All values below are estimates from a machine-learned model of what the named method would give, not calculations or measurements. Some random noise has been added.

Entry for the Au(111)-on-VC(001) (rock salt structure) interface carrying 10.5 atoms/nm² of N (remark: this method has passed no lab check, and failed one on pairs that react): ML-estimated r2SCAN+rVV10 relaxed interfacial work of separation = 1.36 J/m².
The entry for rock salt-type TiN(001) coated with Ni(001), with Cl at an areal density of 6.2 nm^-2 at the boundary (remark: not checked against measurements) records the ML-estimated r2SCAN work of adhesion (energy per area to part the interface into relaxed surfaces, leaving the impurity where the energy is lower) as 0.7 J/m².
In the case of the Cd(0001)/tetragonal zirconia-type ZrO2(101) interface with F at a coverage of 0.92 ML (remark: this method failed a lab check: a work of adhesion's change between two substrates), the work of separation from ML-estimated r2SCAN+rVV10 is 1.21 J/m².
[ML-estimated r2SCAN+rVV10] The work of separation (relaxed, with the impurity staying on whichever surface gives the lower energy) for an interface holding 4.6e14 atoms/cm² of N between Cr(110) and Si2N2O(110) (sinoite structure) (remark: this method failed its lab check) is about 1.8 J/m2.
In ML-estimated r2SCAN, the relaxed work of separation associated with Sb(0001) deposited over an amount of Mn equivalent to 2.11 ML on TaN-ended ε-TaN-type TaN(11-21) (remark: not checked against measurements) is 2.8 J/m².
ML-estimated r2SCAN puts the relaxed separation work (lower of the values for leaving the impurity on the film or on the substrate) for an overlayer of Al(111) on LaB6(111) (calcium hexaboride structure) with C at an areal density of 12.3 nm^-2 at the buried interface (remark: not checked against measurements) at 0.9 J/m2.
The impurity-modified work of separation that ML-estimated r2SCAN+rVV10 assigns to the Ag(111)/WSi2(001) (molybdenum disilicide structure) boundary decorated with F at an areal density of 10.9 nm^-2 (remark: this method has passed no lab check, and failed one on pairs that react) is 0.46 J/m2.
Q: What is the ML-estimated r2SCAN relaxed film-substrate work of separation for Zn(0001) in contact with antifluorite-type Li2O(110) across an interface containing F at 5.9 atoms per nm² (remark: not checked against measurements)? A: 1.47 J/m2.
Based on ML-estimated r2SCAN+rVV10, the work of separation (relaxed separated slabs minus the joined interface, per unit area, with the impurity on its preferred side) for the interface between Mo(110) and C-ended W2C(110) (ζ-Fe2N structure) containing C at a coverage of 1/4 ML (remark: this method has passed no lab check, and failed one on pairs that react) is estimated at about 3.91 J/m2.
The entry for the Ag(001)/corundum-type In2O3(0001) stack with 1.1e15 O atoms per square centimetre between the layers (remark: not checked against measurements) records the ML-estimated r2SCAN interfacial work of separation (both surfaces relaxed, impurity retained by the one that binds it more strongly) as 0.9 J/m2.
Within ML-estimated r2SCAN, the relaxed work of separation (impurity left on the energetically preferred surface) for RuAl(110) on Hf-ended SrHfO3(101) (orthorhombic perovskite structure) with 9.8 Cl atoms per square nanometre between them (remark: not checked against measurements) comes to 0.21 J/m2.
With exchange and correlation described by ML-estimated r2SCAN+rVV10, the work of adhesion (energy per area to part the interface into relaxed surfaces, leaving the impurity where the energy is lower) for the Ta(110)/β-gallia-type Al2O3(100) junction incorporating 7.7 Cl atoms per square nanometre (remark: this method failed a lab check: a work of adhesion's change between two substrates) is 0.3 J/m2.
ML-estimated r2SCAN+rVV10 | K(110) on FeB-type TiSi(001) with 12.0 atoms/nm² of H where the two meet (remark: this method has passed no lab check, and failed one on pairs that react) | impurity-modified work of separation | about 1.2 J/m²
Result for an interface holding Zr at an areal density of 9.9 nm^-2 between Al(111) and HfC(110) (rock salt structure) (remark: this method has passed no lab check, and failed one on pairs that react), ML-estimated r2SCAN+rVV10 level, work of separation (relaxed, with the impurity staying on whichever surface gives the lower energy): 3.42 J/m².
Property: work of adhesion (energy per area to part the interface into relaxed surfaces, leaving the impurity where the energy is lower); system: an interface holding Mg at 9.8 atoms per nm² between TiN(001) and ReB2(11-20) (rhenium diboride structure) (remark: this method has passed no lab check, and failed one on pairs that react); ML-estimated r2SCAN+rVV10 value: 2.12 J/m².
The ML-estimated r2SCAN+rVV10 work of separation (relaxed separated slabs minus the joined interface, per unit area, with the impurity on its preferred side) for the Sr(001)/orthorhombic perovskite-type LaScO3(100) boundary decorated with an amount of F equivalent to 1/2 ML (remark: this method failed a lab check: a work of adhesion's change between two substrates) is 0.93 J/m².
